Machine-learning estimates, not calculations

formula	theory	remark	result
Pnma YF3(101) on R-3m YOF(0001)	ML-r2SCAN+rVV10	-	interface separation energy 0.82 J/m^2
P63/mmc Os(0001) on P63/mcm Sc5Si3(0001)	ML-r2SCAN+rVV10	-	interface separation energy 3.79 J/m^2
orthorhombic OsP$_{2}$(010)/cubic MgAl$_{2}$O$_{4}$(100) stack	ML-r2SCAN+rVV10	-	interface separation energy 1.24 J/m^2
Fd-3m YIr2(100) on P63mc ZnO(10-10)	ML-r2SCAN+rVV10	this method failed a lab check: work of separation	interface separation energy 2.77 J/m^2
film of Pb(111) on ZrC(001) (rock salt type)	ML-r2SCAN+rVV10	this method has passed no lab check, and failed one on pairs that react	work of interfacial separation per unit area 1.27 J/m^2
tetragonal TiAlN$_{2}$(001) [rock salt (100)]/trigonal SrZn$_{2}$P$_{2}$(0001) stack	ML-r2SCAN+rVV10	this method failed a lab check: work of separation	interface separation energy 1.26 J/m^2
Li(110) on Sr-ended SrSnO3(010) (orthorhombic perovskite structure)	ML-r2SCAN+rVV10	this method failed a lab check: a work of adhesion's change between two substrates	work of interfacial separation per unit area 1.09 J/m^2
TiSi$_{2}$(001) (Cmcm)/orthorhombic MoP$_{2}$(010) stack	ML-r2SCAN+rVV10	-	interface separation energy 1.77 J/m^2
Fm-3m Ac(110) on Fd-3m LaRu2(110)	ML-r2SCAN+rVV10	-	interface separation energy 2.64 J/m^2
film of Cu(001) on Sc-ended ScB$_{2}$(11−21) (aluminium diboride type)	ML-r2SCAN+rVV10	this method has passed no lab check, and failed one on pairs that react	work of interfacial separation per unit area 2.98 J/m^2
film of Zr(0001) on OsB$_{2}$(110) (ruthenium diboride type)	ML-r2SCAN+rVV10	this method has passed no lab check, and failed one on pairs that react	work of interfacial separation per unit area 5.07 J/m^2
Fddd TiSi2(111) on Pm-3m LuMg(100)	ML-r2SCAN+rVV10	-	interface separation energy 3.17 J/m^2
Fm-3m InTe(111) on P42/mnm TaO2(101)	ML-r2SCAN+rVV10	-	interface separation energy 1 J/m^2
monoclinic CuAl(11-2)/cubic CoSi(110) stack	ML-r2SCAN+rVV10	-	interface separation energy 3.21 J/m^2
bcc Mo(110)/hexagonal PtSb(10-11) stack	ML-r2SCAN+rVV10	-	interface separation energy 3.39 J/m^2
rock-salt NdSb(100)/orthorhombic CuTe(001) stack	ML-r2SCAN+rVV10	-	interface separation energy 0.59 J/m^2
tetragonal Nb$_{4}$N$_{5}$(001)/tetragonal Ta$_{2}$Se(001) stack	ML-r2SCAN+rVV10	-	interface separation energy 0.93 J/m^2
film of Mg(0001) on Li$_{3}$PO$_{4}$(010) (lithiophosphate type)	ML-r2SCAN+rVV10	this method failed a lab check: a work of adhesion's change between two substrates	work of interfacial separation per unit area 0.42 J/m^2
P63/mmc La(0001) on P-3m1 Sc2C(0001)	ML-r2SCAN+rVV10	-	interface separation energy 1.95 J/m^2
cubic ScAs(100)/monoclinic La$_{2}$Si$_{2}$O$_{7}$(011) stack	ML-r2SCAN+rVV10	this method failed a lab check: work of separation	interface separation energy 0.88 J/m^2
C2/m MgV2O6(10-1) on P63/mmc Sc2O2S(0001)	ML-r2SCAN+rVV10	-	interface separation energy 1.15 J/m^2
bcc Ta(110)/cubic PtSn$_{2}$(110) stack	ML-r2SCAN+rVV10	-	interface separation energy 3.42 J/m^2
fcc Pt(111)/β-Ba$_{2}$TiO$_{4}$(001) stack	ML-r2SCAN+rVV10	this method failed a lab check: work of separation	interface separation energy 0.96 J/m^2
orthorhombic Sr$_{3}$Sn$_{2}$O$_{7}$(100)/cubic Mg$_{2}$Sn(111) stack	ML-r2SCAN+rVV10	-	interface separation energy 1.17 J/m^2